In place of calculations or measurements, all entries below give a machine-learned model's estimate of what the named method would yield. Some random noise has been added.

Turning to a film of Rh(111) on LaAlO₃(101̄0) with H impurities at 6.4e14 cm⁻² at the interface (remark: not checked against measurements), the surrogate DFT (r2SCAN) work of separation after relaxation amounts to about 0.43 J/m².
Note that the surrogate DFT (r2SCAN) segregation energy (best interface site versus semiconductor bulk, negative values favour pile-up) for a single Fe interstitial at the buried interface of BaSi₆-covered Si(100) (remark: an idealized interface) is -0.65 eV.
According to surrogate hybrid DFT (HSE06), the incremental interstitial binding energy for interstitial Ta attached to the vacancy-dopant cluster Ga4V in Ge (remark: all defects neutral) equals 2.91 eV.
Note on a vacancy decorated with two Ga and one N on adjacent substitutional sites in diamond cubic elemental silicon (remark: all defects neutral): overall binding energy with surrogate hybrid DFT (HSE06) is 4.9 eV.
For Pd(001) on polar orthorhombic hafnia-type HfO₂(210) with 1.3e15 atoms/cm² of S trapped beneath the film (remark: this method failed a lab check: a work of adhesion's change between two substrates), the surrogate r²SCAN+rVV10 relaxed adhesion energy (work per area to split the interface, minimized over which surface keeps the impurity) is 0.7 J/m².
As for a nearest-neighbor B_i–Bi_Ge pair in diamond-cubic germanium, the binding energy (positive if they attract) (between neutral defects) with surrogate hybrid DFT (HSE06) comes out at 0.0 eV.
In surrogate hybrid DFT (HSE06), the incremental interstitial binding energy associated with an extra Zn atom between lattice sites added to a cluster of three B substituted next to a vacancy in silicon (Si) (remark: all defects neutral) is 4.38 eV.
Evaluating the binding energy of the complex (neutral pair from neutral constituents, positive means attraction) for the Nb_Sn–Nb_Sn complex in rutile stannic oxide (P42/mnm, tetragonal) with surrogate hybrid DFT (HSE06) gives -0.1 eV.
In the surrogate DFT (r2SCAN) description of the Sn-on-Si substitution in the interfacial region of IrO₂ (rutile type)/Si(110) (remark: an idealized interface), the interface segregation energy (referenced to the dopant inside the semiconductor, negative if the best interface site attracts it) is -0.57 eV.
When the indium–nitrogen complex (In_Si–N_Ge) in zincblende Si0.5Ge0.5 (ordered alloy) is treated with surrogate hybrid DFT (HSE06), the Eb (positive = bound) for neutral pair from neutral constituents is about 2.1 eV.
Turning to a nearest-neighbor Te_Ge–Oᵢ pair in α-Ge, the surrogate hybrid DFT (HSE06) binding energy (positive if they attract) (between neutral defects) amounts to 0.51 eV.
